A machine-learned model estimated all of the following values to approximate the stated functional; they are not calculations or measurements. Some random noise has been added.

[ML-r²SCAN] The separation energy per unit area (after relaxation, impurity kept on the side that minimizes the energy) for the interface between Bi(0001) and BaO-ended BaTiO3(001) containing 9.9 P atoms per square nanometre (remark: not checked against measurements) is 0.3 J/m².
If ML-HSE06 is used for interstitial Pd next to interstitial S in 2H-MoS2 (P63/mmc), the resulting binding energy of the complex (positive if bound) for neutral defects is 0.29 eV.
With exchange and correlation described by ML-r²SCAN, the segregation energy per dopant atom for a single F interstitial at the Si(100) face beneath a layer of Lu5Si3 (remark: an idealized interface) is -1.31 eV.
This section concerns the copper–sulfur complex (Cu_i–S_O) in quartz-type GeO2, whose binding energy Eb (positive if bound) for neutral pair from neutral constituents in ML-HSE06 is -0.4 eV.
For the relaxed separation work (lower of the values for leaving the impurity on the film or on the substrate) of the Ru(0001)/IrSi(011) interface with S at an areal density of 5.8 nm^-2 (remark: this method has passed no lab check, and failed one on pairs that react), ML-r2SCAN+rVV10 yields about 1.25 J/m².
[ML-r²SCAN] The work of separation after relaxation for the W(110)/N-ended ε-TaN-type TaN(11-21) interface with Cl impurities at 1.3e15 cm⁻² (remark: not checked against measurements) is 1.8 J/m².
We consider a cluster of three Bi substituted next to a vacancy in diamond-cubic germanium with an interstitial W atom attached, for which the ML-HSE06 capture energy (drop in energy on adding one neutral interstitial to the neutral cluster) is about 1.1 eV.
The table lists the ML-HSE06 binding energy of the complex for neutral pair from neutral constituents (positive means attraction) for a fluorine interstitial defect adjacent to tin on a lattice site (F_i–Sn_Ge) in Ge as 1.0 eV.
The ML-HSE06 data give the binding energy (positive if they attract) (between neutral defects) for Nb on Ge's site next to interstitial Na in zinc-blende SiGe (F-43m, an ordered alloy) as about 0.6 eV.
Result for the Cu_i defect at the interface between a-TaYO4 and Si(100) (remark: an idealized interface; a learned potential made the glass), ML-r²SCAN level, segregation energy (dopant energy at the best interface site minus that inside the semiconductor): about 0.0 eV.
